Estimated by a model fitted to DFT

Task: estimate the ML-HSE result for a vacancy–F defect pair (V_B–F_N) in BN (F-43m, cubic) (remark: shallow levels aren't counted).
Answer: trap level Et − Ev (+/0) 1.83 eV

Task: estimate the ML-estimated HSE result for a Zn–Mg defect pair (Zn_Mo–Mg_Mo) in 2H-MoS2 (remark: shallow levels aren't counted).
Answer: trap level Et − Ev (-/2-) 0.64 eV

Task: estimate the estimated HSE result for the complex formed by a substitutional vanadium impurity at the Si site and a substitutional vanadium impurity at the Si site in 4H-SiC.
Answer: binding energy of the complex for n-type limit, EF = Ec (isolated defects minus complex) -0.22 eV

Q: What does ML-HSE give for a Cl–Be defect pair (Cl_i–Be_i) in zincblende AlAs (remark: shallow levels aren't counted)?
A: The trap level Et − Ev (+/-) is 1.54 eV.

Q: What does ML-predicted HSE give for a Zn–As defect pair (Zn_Sn–As_Sn) in rutile SnO2 (P42/mnm, tetragonal)?
A: The binding energy of the complex for As_Sn⁺ + Zn_Sn⁰ ⇌ (As_Sn–Zn_Sn)⁺ (isolated defects minus complex) is 0.54 eV.

Task: estimate the surrogate HSE result for Cr_i diffusion in garnet Al5Y3O12 (charge state +2).
Answer: migration barrier 0.89 eV

Q: What does ML-predicted HSE give for a Mn–Ag defect pair (Mn_i–Ag_Si) in diamond cubic Si (Fd-3m, cubic) (remark: shallow levels aren't counted)?
A: The trap level Et − Ev (0/-) is 0.97 eV.

Q: What does ML-HSE give for a Co–Be defect pair (Co_i–Be_Zr) in ordered Hf0.5Zr0.5O2 (Pc, monoclinic) (an ordered alloy)?
A: The binding energy of the complex for neutral defects (isolated defects minus complex) is 6.52 eV.

Q: What does surrogate r²SCAN give for P_i diffusion in ordered crystalline ZnGaInO4 (charge state +1)?
A: The migration barrier is 1.1 eV.

Task: estimate the ML-HSE result for a Cl–Al defect pair (Cl_N–Al_Ga) in wurtzite GaN.
Answer: binding energy of the complex for p-type limit, EF = Ev (isolated defects minus complex) 0 eV

Q: What does ML-estimated HSE give for a Te–C defect pair (Te_N–C_N) in beta-Si3N4?
A: The binding energy of the complex for C_N⁺ + Te_N⁺ ⇌ (C_N–Te_N)²⁺ (isolated defects minus complex) is 0.38 eV.

Q: What does surrogate HSE give for a Na–Fe defect pair (Na_Ga–Fe_Ga) in β-Ga2O3 (C2/m, monoclinic) (remark: shallow levels aren't counted)?
A: The trap level Et − Ev (0/-) is 1.13 eV.

Task: estimate the ML-estimated HSE result for a Li–Fe defect pair (Li_i–Fe_i) in diamond-cubic Ge (Fd-3m, cubic).
Answer: binding energy of the complex for Fe_i⁺ + Li_i⁺ ⇌ (Fe_i–Li_i)²⁺ (isolated defects minus complex) -0.11 eV

Q: What does ML-HSE give for a Zn–In defect pair (Zn_Si–In_Hf) in hafnon (HfSiO4)?
A: The binding energy of the complex for In_Hf⁰ + Zn_Si⁺ ⇌ (In_Hf–Zn_Si)⁺ (isolated defects minus complex) is 0.58 eV.

Task: estimate the ML-HSE result for an O–Al defect pair (O_i–Al_Hf) in monoclinic HfO2 (P21/c, monoclinic) (remark: shallow levels aren't counted).
Answer: trap level Et − Ev (+/0) 1.38 eV

Task: estimate the ML-predicted HSE result for a Cl–Ag defect pair (Cl_i–Ag_Al) in wurtzite AlN (P63mc, hexagonal) (remark: shallow levels aren't counted).
Answer: trap level Et − Ev (+/0) 0.69 eV